Estimated by a model fitted to DFT

[ML-predicted r2SCAN+rVV10] ScAuSn(110) (F-43m) with a SnO(001) (P4/nmm) overlayer: interfacial work of separation = 0.8 J m-2
[ML-predicted r2SCAN+rVV10] AlGaN2(010) (Pmc2_1) [wurtzite (10-10)] with a BaAu2O4(100) (I4_1/a) overlayer: interfacial work of separation = 2 J m-2
[ML-predicted r2SCAN+rVV10] R-3 CaMgC2O6(10-14) on R-3 MgPdF6(01-12): interfacial work of separation = 0.6 J m-2
[ML-predicted r2SCAN+rVV10] CuNbO3(021) (C2/m) with a Mg(10-10) (P6_3/mmc) overlayer (remark: this method failed a lab check: work of separation): interfacial work of separation = 1.7 J m-2
[ML-predicted r2SCAN+rVV10] Fe(100) (Im-3m) with a Sc3InN(110) (Pm-3m) overlayer: interfacial work of separation = 2.8 J m-2
[ML-predicted r2SCAN+rVV10] Pm-3m RbGeI3(100) on F-43m AlAs(110): interfacial work of separation = 0.6 J m-2
[ML-predicted r2SCAN+rVV10] Pb(001) on Si2N2O(010) (sinoite structure) (remark: this method failed its lab check): interfacial work of separation = 0.8 J m-2
[ML-predicted r2SCAN+rVV10] AlNbO4(001) (C2/m) with a CaAg(001) (Cmcm) overlayer (remark: this method failed a lab check: work of separation): interfacial work of separation = 0.8 J m-2
[ML-predicted r2SCAN+rVV10] MoS2(0001) (P6_3/mmc) with a Pt2Si(101) (I4/mmm) overlayer (remark: this method failed a lab check: work of separation): interfacial work of separation = 0.7 J m-2
[ML-predicted r2SCAN+rVV10] Ca(001)/AlF3(11−20) interface (remark: this method failed a lab check: a work of adhesion's change between two substrates): interfacial work of separation = 0.7 J m-2
[ML-predicted r2SCAN+rVV10] Pnma Ni2Ge(100) on P63/mmc Hf(10-11): interfacial work of separation = 3.9 J m-2
[ML-predicted r2SCAN+rVV10] CuScS2(11-20) (P3m1) with a TaB2(10-12) (P6/mmm) overlayer (remark: this method failed a lab check: work of separation): interfacial work of separation = 2.6 J m-2